All results below come from a machine-learned surrogate that estimates what the named method would give; none is a calculation or measurement. Some random noise has been added.

Q: What is the ML-predicted r2SCAN+rVV10 work of separation (relaxed separated slabs minus the joined interface, per unit area, with the impurity on its preferred side) for an interface holding B at 0.82 monolayer coverage between Ag(111) and LaAlO3(10-14) (rhombohedral perovskite structure) (remark: this method failed a lab check: a work of adhesion's change between two substrates)? A: 1.1 J/m².
Going by ML-predicted r2SCAN+rVV10, the relaxed work of separation (cost per unit area of detaching the film, with the impurity on the more favourable face) for TiO2(100) (rutile structure) covered first with Cr at a dose of 7.4e14 cm^-2 and then with Ir(001) (remark: this method failed a lab check: a work of adhesion's change between two substrates) should be 2.5 J/m2.
Within the ML-predicted r2SCAN approximation, the dopant segregation energy (positive if the dopant prefers the semiconductor interior to every interface site) for substitutional Sb at the boundary between SiGe(001) and a film of Ni2Si (Co2Si type) (remark: an idealized interface) takes the value about -0.6 eV.
In this work, the impurity-modified work of separation for Cu(111) on Al-ended 211 MAX-type Nb2AlC(0001) with 6.7 atoms of O per square nanometre trapped beneath the film (remark: this method has passed no lab check, and failed one on pairs that react) at the ML-predicted r2SCAN+rVV10 level is about 1.9 J/m2.
Estimated dopant segregation energy (positive if the dopant prefers the semiconductor interior to every interface site) for a single Al interstitial at the Be/Si(110) interface (remark: an idealized interface) (ML-predicted r2SCAN): -1.93 eV.
The ML-predicted HSE06 functional places the pairwise binding energy for substitutional La on the Ge site and a single Ge vacancy in adjacent positions in the SiGe, ordered as zinc blende (the real alloy is random) lattice (remark: all defects neutral) at 3.5 eV.
The predicted work of separation for an interface holding H at an areal density of 8.2 nm^-2 between Ag(111) and ζ-Fe2N-type W2C(101) (remark: this method has passed no lab check, and failed one on pairs that react), using ML-predicted r2SCAN+rVV10, is 1.8 J/m².
In the ML-predicted HSE06 description of substitutional Sn on the Sc site paired with the Pt_i defect at nearest-neighbour distance in bixbyite Sc2O3, the defect binding energy (pair and separate parts all uncharged, positive means bound) is 1.4 eV.
Next is the TiN(001)/Nb2O5(111) (B-type pentoxide structure) boundary decorated with O at 12.9 atoms per nm² (remark: not checked against measurements), where ML-predicted r2SCAN puts the relaxed interfacial work of separation at about 0.11 J/m2.
We report the ML-predicted HSE06 binding energy (drop in energy from two distant neutral defects to one neutral pair) for a single As atom replacing O in the first coordination shell of H at an interstitial site in θ-Al2O3 as 3.3 eV.
The ML-predicted r2SCAN result for the energy of segregation (dopant at the optimal interface site minus dopant in the semiconductor) of the F_i defect placed at the Ta-on-Si(001) interface (remark: an idealized interface) is -1.9 eV.
Q: What is the ML-predicted HSE06 total complex binding energy (summed formation energies of the neutral constituents minus that of the neutral cluster) for the vacancy-centred Sb3SnV cluster in germanium? A: 5.16 eV.
The ML-predicted r2SCAN+rVV10 functional places the relaxed work of separation (cost per unit area of detaching the film, with the impurity on the more favourable face) for Pb(001) on molybdenum disilicide-type WSi2(110) with O at 1/4 monolayer coverage trapped beneath the film (remark: this method has passed no lab check, and failed one on pairs that react) at 1.10 J/m2.
Within the ML-predicted r2SCAN approximation, the interface segregation energy for an extra O atom between lattice sites at the boundary between Si(001) and a film of TiRh3 (relaxed from COD 1537861) (remark: an idealized interface) takes the value -0.5 eV.
Q: What is the ML-predicted r2SCAN interface segregation energy (lowest-energy interface site minus semiconductor bulk site) for an interstitial Cl atom at the boundary between Si(001) and a film of WSi2 (remark: an idealized interface)? A: -3.9 eV.
